an ML model of a learned potential predicts that yttrium silicon oxynitride glass (Si/(Y+Si) = 0.5, N/(N+O) = 0.33) has a density of 4.13 g/cm³.